Machine-learning estimates, not calculations

ML-predicted HSE06 gives the Zr_C-H_i complex in 4H-SiC (remark: shallow levels aren't counted) a 0/-1 level below the conduction band minimum of 0.77 eV.